Calculated results with some random noise added

zinc-blende aluminum arsenide, interstitial germanium diffusion, q=+2 | approximate hybrid DFT (HSE06) | three-dimensional migration energy 1.64 eV
zinc-blende gallium arsenide, interstitial beryllium diffusion, q=+2 | approximate DFT (r2SCAN) | three-dimensional migration energy 0.41 eV
monoclinic hafnium oxide, interstitial nitrogen diffusion, q=+3 | approximate DFT (r2SCAN) | migration barrier in the (1 0 0) plane 1.66 eV
W (Im-3m), B migration by the interstitial mechanism, bcc | approximate DFT (r2SCAN) | three-dimensional migration energy 1.97 eV
wurtzite beryllium oxide, migration of the N_O–V_O pair, q=-1 | approximate DFT (r2SCAN) (remark: At the highest saddle the closed shell isn't the lowest electronic state) | migration barrier in the (0 0 1) plane 4.96 eV
tetragonal tin monoxide, interstitial copper diffusion, q=+1 | approximate DFT (r2SCAN) | migration barrier in the (0 0 1) plane 0.75 eV
Ta (Im-3m), Pd migration by the vacancy mechanism, bcc, on Ta's site, paired with a vacancy of Ta | approximate DFT (r2SCAN) | three-dimensional migration energy 1.57 eV
θ-alumina, migration of the N_O–V_O pair, q=+1 | approximate DFT (r2SCAN) | Em along [0 1 0] 2.81 eV
ZrO2 (P21/c), Ar migration by the interstitial mechanism, monoclinic, charge 0 | approximate hybrid DFT (HSE06) | migration barrier in the (1 0 0) plane 2.13 eV
zinc-blende ZnS, interstitial bromine diffusion, q=+1 | approximate hybrid DFT (HSE06) | three-dimensional migration energy 0.72 eV
rutile tin dioxide, interstitial arsenic diffusion, q=+5 | approximate hybrid DFT (HSE06) | Em along [0 0 1] 1.41 eV
3C-silicon carbide, migration of the Al_Si–V_Si pair, q=-2, unpaired electrons: 3 | approximate DFT (r2SCAN) (remark: The lowest form has the vacancy as far from the guest as the definition allows, so they may repel, and be kept together only by the definition; If the spin changes on the way, to 1 unpaired electrons, the barrier in r2SCAN could be as low as 3.68 eV; If the spin changes on the way, to 1 unpaired electrons, the barrier in HSE06 could be as low as 3.61 eV) | three-dimensional migration energy 4.07 eV